Machine-learning estimates, not calculations

We ran ML-estimated r2SCAN on silver interstitial migration in gallium nitride (P63mc, No. 186) (wurtzite, +2 charge state) and found that its migration barrier is 0.8 eV.